1. Zn0.52Ga0.26B0.22O1.24 glass: ML-r2SCAN+rVV10 (remark: a learned potential made the glass) mean number of nearest neighbours around a cation 4.06
2. hafnium lanthanum oxynitride glass (La/(Hf+La) = 0.33, N/(N+O) = 0.3): ML-r2SCAN+rVV10 (remark: a learned potential made the glass) mean number of nearest neighbours around a cation 6.09
3. amorphous Si58K18Na18P6 oxide: ML-r2SCAN+rVV10 (remark: a learned potential made the glass) mean number of nearest neighbours around a cation 4.69
4. amorphous Sn75Ga18In7 oxide: ML-r2SCAN+rVV10 (remark: a learned potential made the glass) mean number of nearest neighbours around a cation 5.70
5. Ti0.46Ba0.41Ta0.13O1.66 glass: ML-r2SCAN+rVV10 (remark: a learned potential made the glass) mean number of nearest neighbours around a cation 6.31
6. amorphous Sr32Ca27Ta26Hf15 oxide: ML-r2SCAN+rVV10 (remark: a learned potential made the glass) mean number of nearest neighbours around a cation 6.06
7. amorphous Zn63In30Sn7 oxide: ML-r2SCAN+rVV10 (remark: a learned potential made the glass) mean number of nearest neighbours around a cation 4.72
8. silicon aluminum boron oxynitride glass (Al/(Si+Al+B) = 0.18, B/(Si+Al+B) = 0.08, N/(N+O) = 0.65): ML-r2SCAN+rVV10 (remark: a learned potential made the glass) mean number of nearest neighbours around a cation 3.95
9. Te0.67Sc0.33O1.83 glass: ML-r2SCAN+rVV10 (remark: a learned potential made the glass) mean number of nearest neighbours around a cation 4.60
10. Zr0.75Ta0.15Ba0.1O1.98 glass: ML-r2SCAN+rVV10 (remark: a learned potential made the glass) mean number of nearest neighbours around a cation 6.58
11. amorphous Hf60Ni40 oxide: ML-r2SCAN+rVV10 (remark: a learned potential made the glass) mean number of nearest neighbours around a cation 5.82
12. Ga0.52Ca0.48O1.26 glass: ML-r2SCAN+rVV10 (remark: a learned potential made the glass) mean number of nearest neighbours around a cation 5.03